Task: estimate the ML-DFT (r2SCAN) result for the Ta3Ag/Al2O3 interface, with 2 O/nm² at the interface (remark: a learned potential made the glass; this method failed a lab check).
Answer: eWF 4.0 eV

Task: estimate the ML-DFT (r2SCAN) result for crystalline TaWN2 on amorphous Al2O3 (remark: a learned potential made the glass; this method failed a lab check).
Answer: eWF 4.8 eV

Task: estimate the ML-DFT (r2SCAN) result for the crystalline AlTa/HfO2 interface (remark: a learned potential made the glass; this method failed a lab check).
Answer: eWF 3.7 eV

Q: What does ML-DFT (r2SCAN) give for the Hf3Ru/Al2O3 interface, with 2 O/nm² at the interface (remark: a learned potential made the glass; this method failed a lab check)?
A: The eWF is 3.7 eV.

Task: estimate the ML-DFT (r2SCAN) result for the Pd3W/ZrO2 interface, with 2 O/nm² at the interface (remark: a learned potential made the glass; this method failed a lab check).
Answer: eWF 4.6 eV

Task: estimate the ML-DFT (r2SCAN) result for CuZr on amorphous Al2O3 with 4.5 O/nm² between them (remark: a learned potential made the glass; this method failed a lab check).
Answer: eWF 3.8 eV

Task: estimate the ML-DFT (r2SCAN) result for MoSr on amorphous Al2O3 (remark: a learned potential made the glass; this method failed a lab check).
Answer: eWF 3.3 eV

Q: What does ML-DFT (r2SCAN) give for the largely disordered TiZn/Al2O3 interface, with 4.5 O/nm² at the interface (remark: a learned potential made the glass; this method failed a lab check)?
A: The eWF is 4.0 eV.

Task: estimate the ML-DFT (r2SCAN) result for crystalline OsW on amorphous Al2O3 (remark: a learned potential made the glass; this method failed a lab check).
Answer: eWF 4.7 eV

Q: What does ML-DFT (r2SCAN) give for the Pt3Tc/Al2O3 interface (remark: a learned potential made the glass; this method failed a lab check)?
A: The eWF is 5.1 eV.

Q: What does ML-DFT (r2SCAN) give for Ta3Si on amorphous ZrO2 (remark: a learned potential made the glass; this method failed a lab check)?
A: The eWF is 4.0 eV.

Task: estimate the ML-DFT (r2SCAN) result for the largely disordered RuBi/ZrO2 interface, with 7 O/nm² at the interface (remark: a learned potential made the glass; this method failed a lab check).
Answer: eWF 5.0 eV

Q: What does ML-DFT (r2SCAN) give for the Sn3Os/ZrO2 interface (remark: a learned potential made the glass; this method failed a lab check)?
A: The eWF is 4.3 eV.

Task: estimate the ML-DFT (r2SCAN) result for the crystalline TaC/Al2O3 interface (remark: a learned potential made the glass; this method failed a lab check).
Answer: eWF 3.8 eV

Task: estimate the ML-DFT (r2SCAN) result for the BiSr/SiO2 interface (remark: a learned potential made the glass; this method failed a lab check).
Answer: eWF 3.1 eV

Q: What does ML-DFT (r2SCAN) give for the MoTl/ZrO2 interface, with 4.5 O/nm² at the interface (remark: a learned potential made the glass; this method failed a lab check)?
A: The eWF is 4.5 eV.

Task: estimate the ML-DFT (r2SCAN) result for the MoRh/Al2O3 interface, with 7 O/nm² at the interface (remark: a learned potential made the glass; this method failed a lab check).
Answer: eWF 5.7 eV

Task: estimate the ML-DFT (r2SCAN) result for the Be3Pt/Al2O3 interface (remark: a learned potential made the glass; this method failed a lab check).
Answer: eWF 3.9 eV

Task: estimate the ML-DFT (r2SCAN) result for the crystalline WZrN2/Al2O3 interface, with 4.5 O/nm² at the interface (remark: a learned potential made the glass; this method failed a lab check).
Answer: eWF 4.7 eV

Task: estimate the ML-DFT (r2SCAN) result for the MoBe/HfO2 interface (remark: a learned potential made the glass; this method failed a lab check).
Answer: eWF 3.8 eV

Q: What does ML-DFT (r2SCAN) give for the Zr3Ni/HfO2 interface, with 4.5 O/nm² at the interface (remark: a learned potential made the glass; this method failed a lab check)?
A: The eWF is 3.6 eV.

Q: What does ML-DFT (r2SCAN) give for the W3C/ZrO2 interface (remark: a learned potential made the glass; this method failed a lab check)?
A: The eWF is 4.1 eV.

Task: estimate the ML-DFT (r2SCAN) result for the crystalline W3TaC4/Al2O3 interface, with 7 O/nm² at the interface (remark: a learned potential made the glass; this method failed a lab check).
Answer: eWF 4.7 eV

Task: estimate the ML-DFT (r2SCAN) result for the Ir3Cd/ZrO2 interface (remark: a learned potential made the glass; this method failed a lab check).
Answer: eWF 4.3 eV